B1 potassium iodide (100) was studied in ML-RPBE, where its O adsorption energy (RPBE) equals 2.39 eV.

The (100) face of Ti$_4$MoN$_6$ (titanium molybdenum nitride) (space group C2/m, monoclinic) was studied in ML-r2SCAN, where its r²SCAN adsorption energy of H equals -0.50 eV.

Within ML-RPBE, the (10-17) surface of CaZr4S8 (space group R-3m) is found to have an O adsorption energy (RPBE) of -0.21 eV.

The (111) face of Ti$_6$AgAu intermetallic (space group Pm-3, cubic) was studied in ML-RPBE, where its ΔE_CH$_3$* (RPBE) equals -0.15 eV.

The (31-1) surface of RbYbInAu2 (space group C2/m) was studied in ML-RPBE, where its H adsorption energy (RPBE) equals -0.09 eV.

Within ML-r2SCAN, the (101) surface of Ba2CuAsO6 (space group I4/m) is found to have an E$_{ads}$ of NH$_3$ (r2SCAN) of -1.03 eV.

The (111) surface of Ni2AlY2 (space group Cmmm) was studied in ML-r2SCAN, where its r²SCAN adsorption energy of H equals -0.86 eV.

Within ML-r2SCAN, the (100) face of Ir$_5$HgAl$_2$ intermetallic (space group Cmmm, orthorhombic) is found to have a r²SCAN adsorption energy of F of 0.31 eV.